According to ML-DFT-HSE06, the (100) surface of Cs2CaCl4 [Pnma] (from the bulk band edges) has an ionization potential (IP) of 7.32 eV.

At the ML-r2SCAN+U level, FeMg3Si4O12 (010) [Pm, #6] (from the bulk band edges) shows an ionization potential (IP) of 5.13 eV.

At the ML-r2SCAN+rVV10 level, GaBiY2S6 (100) [P2_1/m, #11] (from the bulk band edges) shows an ionization potential (IP) of 5.58 eV.

According to ML-DFT-HSE06, Co4InAgSe8 (110) [F-43m, #216] (from the bulk band edges) has an ionization potential (IP) of 5.69 eV.

According to ML-DFT-HSE06, Sc5RbSe8 (131) [C2/m, #12] (from the bulk band edges) has an ionization potential (IP) of 5.52 eV.

According to ML-DFT-HSE06, kagome-staircase V2Ni3O8 (010) (from the bulk band edges) has an ionization potential (IP) of 8.49 eV.

At the ML-DFT-r2SCAN level, InLaO3 (100) [Pnma, #62] (from the bulk band edges) shows an ionization potential (IP) of 6.10 eV.

According to ML-DFT-HSE06, Nd7O17Se4Cl3 (100) [P-1, #2] (from the bulk band edges) (remark: 4f levels left out) has an ionization potential (IP) of 7.36 eV.

According to ML-DFT-r2SCAN, IrTiLi4O6 (101) [C2, #5] (from the bulk band edges) has an ionization potential (IP) of 4.32 eV.

According to ML-DFT-r2SCAN, the (001) surface of Ra2ZrTiO6 [P1] (from the bulk band edges) has an ionization potential (IP) of 4.17 eV.

At the ML-DFT-HSE06 level, WTeSe (20-21) [P6_3mc, #186] (from the bulk band edges) shows an ionization potential (IP) of 5.03 eV.

According to ML-DFT-r2SCAN, the (10-10) surface of La3CuTeS7 [P63] (from the bulk band edges) has an ionization potential (IP) of 5.15 eV.

According to ML-DFT-r2SCAN, the (201) surface of Ca2BeSi2O7 [P-421m] (from the bulk band edges) has an ionization potential (IP) of 6.94 eV.

According to ML-DFT-HSE06, VBO4 (110) [I4_1/amd, #141] (from the bulk band edges) has an ionization potential (IP) of 9.13 eV.

According to ML-DFT-r2SCAN, W2Zr3Gd2O15 (104) [P4/mmm, #123] (from the bulk band edges) has an ionization potential (IP) of 6.98 eV.

According to ML-DFT-HSE06, CuCNH2S2 (001) [P2_12_12_1, #19] (from the bulk band edges) has an ionization potential (IP) of 5.54 eV.

At the ML-DFT-HSE06 level, the (110) surface of Cd3TeS2 [Fdd2] (from the bulk band edges) shows an ionization potential (IP) of 6.18 eV.

According to ML-DFT-HSE06, PbSbF7 (10-2) [P-1, #2] (from the bulk band edges) has an ionization potential (IP) of 9.82 eV.

According to ML-DFT-HSE06, the (11-20) surface of Li2O2 [P-62m] (from the bulk band edges) has an ionization potential (IP) of 5.19 eV.

At the ML-r2SCAN+rVV10 level, LaTe2O5Br (110) [I4/mmm, #139] (from the bulk band edges) shows an ionization potential (IP) of 6.54 eV.

According to ML-DFT-r2SCAN, ZnSb2O6 (12-32) [R3, #146] (from the bulk band edges) has an ionization potential (IP) of 8.22 eV.

At the ML-DFT-r2SCAN level, Ba5Ru2O11 (100) [C2/c, #15] (from the bulk band edges) shows an ionization potential (IP) of 3.28 eV.

At the ML-DFT-HSE06 level, Ca2OH5 (131) [C2/m, #12] (from the bulk band edges) shows an ionization potential (IP) of 5.54 eV.

At the ML-r2SCAN+U level, the (11-1) surface of AgNi(GeO3)2 [C2/c] (from the bulk band edges) shows an ionization potential (IP) of 6.87 eV.

According to ML-r2SCAN+rVV10, Ag2S2O5 (201) [Cm, #8] (from the bulk band edges) has an ionization potential (IP) of 6.06 eV.

At the ML-DFT-HSE06 level, the (001) surface of BaGa4O7 [C2/c] (from the bulk band edges) shows an ionization potential (IP) of 7.20 eV.

According to ML-r2SCAN+rVV10, the (11-1) surface of Na2Cd3S6 [C2] (from the bulk band edges) has an ionization potential (IP) of 5.13 eV.

According to ML-DFT-r2SCAN, MgSrB2O5 (210) [Pbca, #61] (from the bulk band edges) has an ionization potential (IP) of 6.73 eV.

According to ML-DFT-r2SCAN, the (100) surface of YTeSb [F-43m] (from the bulk band edges) has an ionization potential (IP) of 4.64 eV.

According to ML-DFT-r2SCAN, NbBiO4 (0001) [R3, #146] (from the bulk band edges) has an ionization potential (IP) of 5.85 eV.

At the ML-DFT-HSE06 level, InCaNaBr6 (11-20) [P-31c, #163] (from the bulk band edges) shows an ionization potential (IP) of 8.06 eV.

According to ML-DFT-HSE06, the (110) surface of RbVF4·2H2O [C2/c] (from the bulk band edges) has an ionization potential (IP) of 5.81 eV.